These calculated values have been blurred a little, so none is exact.

For β-Al0.5In0.5GaO3/β-Al1.25In0.5Ga0.25O3 (substrate: β-Al0.5In0.5GaO3(001)), we find the approximate dielectric-dependent hybrid + spin-orbit coupling conduction band discontinuity ΔEc (positive if higher in the second layer) to be about 0.62 eV.
The value we adopt for the approximate HSE06 + spin-orbit coupling conduction band discontinuity ΔEc (positive if higher in the second layer) of In0.8125Ga0.1875P/In0.625Al0.375As (substrate: InP(001)) is about -0.08 eV.
For In0.0625Al0.9375As/In0.5625Al0.4375As0.375P0.625 (substrate: GaAs(110)), approximate HSE06 + spin-orbit coupling gives the conduction band discontinuity ΔEc (positive if higher in the second layer) as -0.2 eV.
The approximate HSE06 + spin-orbit coupling number for the conduction band discontinuity ΔEc (positive if higher in the second layer) of In0.1875Al0.8125As/GaP0.6875Sb0.3125 (substrate: GaAs(110)) is about 0.1 eV.
The value we adopt for the approximate HSE06 + spin-orbit coupling conduction band discontinuity ΔEc (positive if higher in the second layer) of Hg0.5625Mg0.4375S/Hg0.3125Zn0.6875Se0.6875Te0.3125 (substrate: InP(001)) is about 0.2 eV.
For In0.1875Al0.8125As/In0.75Ga0.25As0.9375P0.0625 (substrate: InP(001)), the approximate HSE06 + spin-orbit coupling conduction band discontinuity ΔEc (positive if higher in the second layer) is -0.76 eV.
We consider Zn0.375Cd0.625S0.4375Te0.5625/Hg0.625Cd0.375S0.6875Te0.3125 (substrate: ZnTe(001)), for which the approximate HSE06 + spin-orbit coupling conduction band discontinuity ΔEc (positive if higher in the second layer) is about -1.1 eV.
Approximate HSE06 + spin-orbit coupling conduction band discontinuity ΔEc (positive if higher in the second layer) for In0.1875Al0.8125Sb/In0.0625Ga0.9375As0.1875Sb0.8125 on InAs(001): about -0.55 eV.
As for In0.375Ga0.625As/In0.6875Ga0.3125As0.0625P0.9375 (substrate: GaAs(001)), the conduction band discontinuity ΔEc (positive if higher in the second layer) with approximate HSE06 + spin-orbit coupling comes out at about 0.16 eV.
Going by approximate HSE06 + spin-orbit coupling, the conduction band discontinuity ΔEc (positive if higher in the second layer) for AlSb/GaSb (substrate: GaSb(001)) should be -0.44 eV.
For reference, the approximate HSE06 + spin-orbit coupling conduction band discontinuity ΔEc (positive if higher in the second layer) for Al0.125Ga0.875As0.5625Sb0.4375/In0.125Al0.875As0.5625Sb0.4375 (substrate: InP(001)) is 0.13 eV.
